These calculated values have been blurred a little, so none is exact.

Property: shift of the electron barrier; system: a substitutional antimony impurity at the amorphous-Ti₀.₅₀Si₀.₅₀-on-Si contact (sample 7, atomic plane 2, Si site 2, first shell of 1 Ti and 4 Si); approximate HSE06 + SOC value: -0.2 eV.
For a system consisting of F diffusing interstitially in monoclinic zirconia (q=+1) (remark: The r2SCAN search in 96 sites also met a path whose top is at only about 1.8 eV; The lowest form's or the saddle's largest moves, in the smaller cell and then in HSE06, add up to over 0.8 Å, so HSE06's value is less sure; At the highest saddle the closed shell isn't the lowest electronic state; If the spin changes on the way, to 2 unpaired electrons, the barrier in r2SCAN could be as low as 1.91 eV), the approximate DFT-r2SCAN migration barrier (within the (1 0 0) plane) is 2.56 eV.
Method: approximate r²SCAN+rVV10; property: work of separation; structure: tetragonal TiAl₃ (101) on rhombohedral InSe (0001) (remark: this method failed a lab check: work of separation); value: about 1.67 J/m².
The approximate DFT-r2SCAN segregation energy at the deepest site for the Ni impurity in Mo at T = 550 K is -1.85 eV.
The approximate r²SCAN (Ansatz, on a learned potential's structure, mesh ang: 24) value of the segregation energy per defect for a Σ3(112) tungsten grain boundary with oxygen segregated to interstitial site 1 is -1.8 eV.
In approximate DFT-HSE06, the transition level below conduction band (-1/-2) associated with an interstitial H atom paired with a Ga vacancy (Hᵢ–V_Ga) in beta-gallium oxide (C2/m) (remark: v_Ga–H_i can rearrange into a lower defect) is about 2.2 eV.
For P on Ge's site next to Si on Ge's site in α-quartz GeO2 (P3121), we find the approximate DFT-HSE06 binding energy (positive if they attract) (Fermi level at mid-gap) to be -0.25 eV.
For the top of the highest hop in which the guest moves of V_Nb-mediated Sn_Nb diffusion in bcc niobium, approximate DFT-r2SCAN yields about 1.20 eV.
The approximate DFT-r2SCAN data give the upper bound on the migration barrier (within the (0 1 0) plane) for F diffusing interstitially in ordered ferroelectric HZO (q=-1) as about 1.09 eV.
Here the metastable transition level above valence band (+1/0) for a Cd substitutional on Ga paired with a Be substitutional on Ga (Cd_Ga–Be_Ga) in wurtzite gallium nitride (P6₃mc) (remark: the host may rearrange around Be_Ga–Cd_Ga(+1)) is given by approximate DFT-HSE06 as about 0.44 eV.
Our approximate DFT-HSE06 estimate of the metastable transition level below conduction band (+2/+1) for a Cl substitutional on O paired with a C substitutional on O (Cl_O–C_O) in monoclinic zirconia (P2₁/c) (remark: a level of C_O–Cl_O may be missing) is about 2.11 eV.
